Machine-learning estimates, not calculations

## diamond, substitutional B on the C sublattice paired with a N atom at an interstitial site
ML-estimated HSE06 results
fixed-charge binding energy (q = 0): 2.01 eV

## monoclinic HfO2, Y_Hf substitutional defect with S on the O sublattice as its nearest neighbour
ML-predicted HSE06 results
binding energy (positive if they attract) (S_O(+2) + Y_Hf(-1) → S_O–Y_Hf(+1)): 0.74 eV

## diamond-cubic Ge [Fd-3m], complex of a Na_Ge substitution and a Si atom occupying a Ge site
estimated HSE06 results
binding energy of the +1 complex: 0.18 eV

## CaF2 [Fm-3m], complex of iodine in place of one fluorine atom and substitutional yttrium on the calcium sublattice
ML-HSE06 results
binding energy (positive if they attract) (Fermi level at mid-gap): 0.36 eV

## wurtzite AlN, Na_Al-Re_Al pair
ML-predicted HSE06 results
binding energy evaluated at the valence band's top: 0.11 eV

## monoclinic ZrO2, complex of a single Te atom replacing O and an extra N atom between lattice sites at nearest-neighbour separation
surrogate HSE06 results
fixed-charge binding energy for Te_O(+2) + N_i(+1) → Te_O–N_i(+3): 0.93 eV

## theta-Al2O3 [C2/m], complex of a Cl_O substitution and Y replacing an Al atom
ML-HSE06 results
neutral binding energy: 0.47 eV

## MgO [Fm-3m], H interstitial as a nearest neighbour of the C_i defect
ML-predicted HSE06 results
stabilization energy of the pair in C_i(0) + H_i(-1) → C_i–H_i(-1): 2.6 eV

## anatase TiO2, single Si atom replacing Ti with As on the Ti sublattice as its nearest neighbour
estimated HSE06 results
binding energy of the neutral pair: 0.18 eV

## bixbyite Y2O3, nearest-neighbor pair of a Ge_Y substitution and Ba in place of one Y atom
ML-predicted HSE06 results
binding energy of the complex formed via Ba_Y(0) + Ge_Y(+1) → Ba_Y–Ge_Y(+1): 0.82 eV

## β-Ga2O3, substitutional silicon on the gallium sublattice beside niobium at a gallium site
surrogate HSE06 results
binding energy in the neutral charge state: 0.01 eV

## α-quartz SiO2, As on O's site next to interstitial F
surrogate HSE06 results
binding energy for As_O(+3) + F_i(+1) → As_O–F_i(+4): 3.44 eV